formula, symmetry, system, theory, remark, result
SnRhS, #14, substitutional bromine impurity at the sulfur site, ML-r2SCAN with HSE06 band edges, further charges may be stable, acceptor ionization energy (-1/0) 0.46 eV
BaYNi2Al4, Amm2, -, ML-r²SCAN, -, Drude plasma frequency 3.60 eV
ZnPt2Hf, #123, -, ML-r²SCAN, -, elastic shear modulus 70 GPa
SrAg2SiSe4, I222, -, ML-r2SCAN+rVV10, -, electron band mass 0.233 m0
foordite tin niobate, -, -, ML-HSEsol, -, estimated band gap E_g 2.52 eV
KPr2CuO4, P2/m, -, ML-r2SCAN+U, -, elastic shear modulus 33.5 GPa
Ba4C4S3I4N3, #1, -, ML-r²SCAN, -, electronic part of the relative permittivity (ε_el) 3.70
Zn3(AsO4)2·4H2O, #2, -, ML-HSE06, -, estimated band gap E_g 5.06 eV
Re4ScGe2, #136, (001) surface, ML-r²SCAN, -, surface energy γ 2.03 J/m^2
CNAS (NbAl3Ca3Si2O14), -, substitutional lithium impurity at the calcium site, ML-r2SCAN with HSE06 band edges, further charges may be stable, acceptor ionization energy (-1/0) 1.75 eV
Ti2Ga3 on GaN(000-1), -, -, ML-r2SCAN with HSE06 band edges, this method failed a lab check, electron barrier height 0.78 eV
amorphous SiO2/HfO2 with an oxide layer of 75% Nb and 25% Tc, -, -, ML-r²SCAN, a learned potential made the glass; this method failed a lab check; the HfO2 is largely crystalline, V_t shift -0.294 V
a-ZrO2 with a Tl3Ir metal gate, -, -, ML-r²SCAN, a learned potential made the glass, work of adhesion W_ad for rigid separation 0.33 J/m^2
Ga17Ge24In17Si42 glass, -, -, ML-r2SCAN+rVV10, a learned potential made the glass, formation energy 0.11 eV atom⁻¹
B3 zinc monoxide, -, hydrogen interstitial, ML-HSE06, further charges may be stable, ε(0/+1) − E_v 2.40 eV
Ga22SrBr35O14F5, #11, -, ML-r²SCAN, -, static dielectric constant κ 7.3
Sn2P4S9O3, #5, -, ML-HSE06, -, electron band mass 1.12 m0
MnW2, #140, "Mn_W + W_Mn antisite pair, charge: 0", ML-r²SCAN, -, site-exchange energy for two neighboring atoms 0.72 eV
Nb3Ni2O9, #2, -, "ML-r2SCAN+U, with HSE06's ε∞", -, static dielectric constant κ 25.0
a-Al2O3 with a Ti3Mo metal gate, -, -, ML-r²SCAN, a learned potential made the glass, work of adhesion W_ad for rigid separation 3.70 J/m^2
InP/Ge on GaAs(001), -, -, ML-HSE06+SOC, this method failed a lab check, valence band offset (first layer relative to the second layer) -0.81 eV
GaTaO4 (gallium orthotantalate), #13, substitutional tungsten impurity at the tantalum site, ML-r2SCAN with HSE06 band edges, further charges may be stable, acceptor ionization energy (-1/0) 4.37 eV
Pt(001) bonded to Al2SiO5(101), -, -, ML-r2SCAN+rVV10, this method failed a lab check, work of separation W_sep 0.94 J/m^2
hexagonal LiO(10-12)/cubic BaO(100), -, -, ML-r2SCAN+rVV10, this method failed a lab check, work of separation W_sep 0.91 J/m^2
"β-Al1.25Ga0.75O3/β-Al1.5In0.5O3 heterojunction, coherently strained to (010)-oriented β-Al0.5Ga1.5O3", -, -, an ML model of a dielectric-dependent hybrid+SOC, this method failed a lab check, conduction band offset (second layer relative to the first layer) -0.58 eV
Ti2CsSbO6, #2, -, ML-HSE06, -, estimated band gap E_g 4.28 eV
anti-ThCr2Si2-type La2BiO2(101)/cubic SiC2N4(100), -, -, ML-r2SCAN+rVV10, this method failed a lab check, work of separation W_sep 1.27 J/m^2
PtRu4La7, #8, -, ML-r²SCAN, -, heat of formation -0.41 eV atom⁻¹
InCe2LaTe2S9, #63, -, ML-HSE06, -, estimated band gap E_g 1.50 eV
bilayer GeAl2Te4, -, -, ML-r2SCAN+rVV10, this method failed a lab check, ideal work of separation 0.250 J/m^2
RhMgNaH6, #216, -, ML-r²SCAN, -, direction-averaged phonon thermal conductivity of the isotopically pure crystal at 300 K from the Boltzmann transport equation with r2SCAN 5.7 W/(m K)
"β-In0.25Ga1.75O3/β-Al0.75Ga1.25O3 heterojunction, coherently strained to (−201)-oriented β-Al1.5In0.5O3", -, -, an ML model of a dielectric-dependent hybrid+SOC, this method failed a lab check, valence band offset (first layer relative to the second layer) 0.22 eV